Q: What does ML-r2SCAN+rVV10 give for LaCo2Al2 (Cmmm)?
A: The shear modulus is 50 GPa.

Task: estimate the ML-r2SCAN+rVV10 result for monoclinic Bi3Ba8AsSe2 (001) (#11).
Answer: ionization potential 2.7 eV

Q: What does ML-DFT-HSE06 give for interstitial S (S_i) in trigonal Pd3P2S8 (#164) (remark: further charges may be stable)?
A: The transition level above valence band (+1/0) is 0.6 eV.

Task: estimate the ML-DFT-r2SCAN result for the H-terminated diamond(111)–Pd interface.
Answer: interface energy 0.5 J/m²

Q: What does ML-DFT-r2SCAN give for tetragonal Al2Pd7Zr (#139)?
A: The plasma frequency is 3.9 eV.

Q: What does ML-r2SCAN+U and HSE06 give for monoclinic ZnFe3O13P3 (#11)?
A: The electronic permittivity is 3.4.

Q: What does ML-DFT-r2SCAN give for trigonal Au4Pt3PdU4 (11-20) (#156)?
A: The work function is 3.8 eV.

Task: estimate the ML-r2SCAN with HSE06 band edges result for O vacancy in Pb2Ca(RbO3)2 (C2/m) (remark: further charges may be stable).
Answer: transition level above valence band (0/-1) 2.6 eV

Q: What does ML-HSE06 on a learned potential's paths give for v_Ga migration in triclinic Ga2CdSeS3 (#1) (ion charge: 2, path: the easiest)?
A: The migration barrier is 1.3 eV.

Q: What does ML-r2SCAN+rVV10 with HSE06 band edges give for Pmmn Cu3Sn(021) on R3m MoS2(0001) (remark: this method failed a lab check)?
A: The electron barrier is 0.5 eV.

Task: estimate the ML-DFT-HSE06 result for orthorhombic Lu2ErN3O12 (#26) (remark: 4f levels left out).
Answer: predicted band gap 5.3 eV

Q: What does ML-r2SCAN+rVV10, quasi-harmonic to first order give for hexagonal Na3Sb (#194)?
A: The mean linear thermal expansion at 300 K by r2SCAN is 29 10⁻⁶/K.